Neural-network predictions.

Task: estimate the ML-r2SCAN+rVV10 result for the neutral point defect V_Rh in BiRh (space group P6₃/mmc) (rhodium chemical potential at its upper limit).
Answer: formation energy 0.25 eV

Q: What does ML-r²SCAN give for a neutral O vacancy in Ca2MnTiSi2O10 (space group P2/c) (O-rich)?
A: The formation energy is 2.02 eV.

Q: What does ML-r²SCAN give for the neutral point defect V_In in In₂Pd₂YCa (space group P3̄m1) (indium chemical potential at its upper limit)?
A: The formation energy is 1.72 eV.

Q: What does ML-r²SCAN give for the neutral point defect V_N in Ga₂Mo₃N (space group P4₁32) (nitrogen chemical potential at its upper limit)?
A: The formation energy is 0.84 eV.